ML-r²SCAN gives a neutral vacancy on the nickel sublattice in fluorite-type nickel disilicide (Ni-rich) a formation energy E$_{f}$ of 2.45 eV.
ML-r2SCAN+rVV10 gives a neutral vacancy on the potassium sublattice in KNa$_{3}$Si$_{4}$Hg$_{4}$Se$_{12}$ in C2/m (K-rich) a formation energy E$_{f}$ of 4.03 eV.
ML-r²SCAN gives a neutral vacancy on the oxygen sublattice in yttrium chromate(VI) (Y$_{2}$Cr$_{3}$O$_{12}$) in C2/c (O-rich) a formation energy E$_{f}$ of 2.62 eV.
ML-r²SCAN gives a neutral vacancy on the nitrogen sublattice in ZnMgSi$_{2}$N$_{4}$ in Pc (N-rich) a formation energy E$_{f}$ of 5.42 eV.
ML-r²SCAN gives a neutral vacancy on the oxygen sublattice in Mg$_{2}$PbSi$_{2}$O$_{7}$ in Pmn2$_{1}$ (O-rich) a formation energy E$_{f}$ of 5.61 eV.
ML-r²SCAN gives a neutral vacancy on the iridium sublattice in Ir$_{3}$Ho$_{7}$ in P6$_{3}$mc (Ir-rich) a formation energy E$_{f}$ of 2.78 eV.
ML-r2SCAN+rVV10 gives a neutral vacancy on the sulfur sublattice in MgSb$_{2}$S$_{4}$ in R$\bar{3}$m (S-rich) a formation energy E$_{f}$ of 1.81 eV.
ML-r2SCAN+U gives a neutral O vacancy in La2CdMoO6 in P21/c (O-rich) a formation energy E$_{f}$ of 4.94 eV.